Approximate values from a learned model for possibly hypothetical materials

GaN/In0.3125Al0.6875N on In0.3125Al0.6875N(0001)
functional: ML-HSE06+SOC
remark: this method failed a lab check
valence band offset Ev(GaN) − Ev(In0.3125Al0.6875N): 0.15 eV

Cd0.5625Mg0.4375Se0.6875Te0.3125/Hg0.0625Cd0.9375S0.25Se0.75 heterojunction, strained to ZnTe (110)
functional: ML-HSE06+SOC
remark: this method failed a lab check
valence band offset Ev(Cd0.5625Mg0.4375Se0.6875Te0.3125) − Ev(Hg0.0625Cd0.9375S0.25Se0.75): 0.22 eV

Zn0.5625Mg0.4375S0.3125Se0.6875/AlP heterojunction, strained to In0.125Ga0.875P (001)
functional: ML-HSE06+SOC
remark: this method failed a lab check
valence band offset Ev(Zn0.5625Mg0.4375S0.3125Se0.6875) − Ev(AlP): -0.36 eV

AlAs/AlP0.3125As0.6875 heterojunction, strained to GaAs (001)
functional: ML-HSE06+SOC
remark: this method failed a lab check
valence band offset Ev(AlAs) − Ev(AlAs0.6875P0.3125): 0.11 eV

MgTe0.75Se0.25/Al0.125Ga0.875As0.8125Sb0.1875 heterojunction, strained to Al0.1875Ga0.8125Sb (001)
functional: ML-HSE06+SOC
remark: this method failed a lab check
valence band offset Ev(MgSe0.25Te0.75) − Ev(Al0.125Ga0.875As0.8125Sb0.1875): -1.18 eV

InSb0.125As0.875/Ga0.3125Al0.6875Sb heterojunction, strained to Al0.1875Ga0.8125Sb (001)
functional: ML-HSE06+SOC
remark: this method failed a lab check
valence band offset Ev(InAs0.875Sb0.125) − Ev(Al0.6875Ga0.3125Sb): -0.17 eV

In0.625Ga0.375As0.875P0.125/In0.9375Ga0.0625As0.75P0.25 on InP(110)
functional: ML-HSE06+SOC
remark: this method failed a lab check
valence band offset Ev(In0.625Ga0.375As0.875P0.125) − Ev(In0.9375Ga0.0625As0.75P0.25): -0.06 eV

In0.5Al0.5As0.5625Sb0.4375/AlAs heterojunction, strained to GaSb (001)
functional: ML-HSE06+SOC
remark: this method failed a lab check
valence band offset Ev(In0.5Al0.5As0.5625Sb0.4375) − Ev(AlAs): 0.30 eV

Ga0.25Al0.75As/Ge0.375Si0.625 heterojunction, strained to Ge (110)
functional: ML-HSE06+SOC
remark: this method failed a lab check
valence band offset Ev(Al0.75Ga0.25As) − Ev(Si0.625Ge0.375): -0.61 eV

In0.9375Al0.0625As0.875Sb0.125/In0.6875Al0.3125As0.8125Sb0.1875 heterojunction, strained to InAs0.8125Sb0.1875 (001)
functional: ML-HSE06+SOC
remark: this method failed a lab check
valence band offset Ev(In0.9375Al0.0625As0.875Sb0.125) − Ev(In0.6875Al0.3125As0.8125Sb0.1875): 0.00 eV

GaSb0.125As0.875/Al0.5In0.5P heterojunction, strained to AlAs0.875Sb0.125 (001)
functional: ML-HSE06+SOC
remark: this method failed a lab check
valence band offset Ev(GaAs0.875Sb0.125) − Ev(In0.5Al0.5P): 0.88 eV

Ga0.875In0.125N/Zn0.8125Mg0.1875O heterojunction, strained to AlN (0001)
functional: ML-HSE06+SOC
remark: this method failed a lab check
valence band offset Ev(In0.125Ga0.875N) − Ev(Mg0.1875Zn0.8125O): 0.25 eV

In0.3125Al0.6875As0.1875P0.8125/Al0.6875Ga0.3125As0.75P0.25 heterojunction, strained to Zn0.8125Cd0.1875S (110)
functional: ML-HSE06+SOC
remark: this method failed a lab check
valence band offset Ev(In0.3125Al0.6875As0.1875P0.8125) − Ev(Al0.6875Ga0.3125As0.75P0.25): -0.26 eV

GaAs0.8125P0.1875/Si0.125Ge0.875 on GaAs(110)
functional: ML-HSE06+SOC
remark: this method failed a lab check
valence band offset Ev(GaAs0.8125P0.1875) − Ev(Si0.125Ge0.875): -0.57 eV

Sn0.125Ge0.875/InAs heterojunction, strained to GaAs (001)
functional: ML-HSE06+SOC
remark: this method failed a lab check
valence band offset Ev(Ge0.875Sn0.125) − Ev(InAs): 0.46 eV

Ge0.6875Si0.3125/Sn0.03125Si0.96875 heterojunction, strained to Si0.25Ge0.75 (001)
functional: ML-HSE06+SOC
remark: this method failed a lab check
valence band offset Ev(Si0.3125Ge0.6875) − Ev(Si0.96875Sn0.03125): 0.31 eV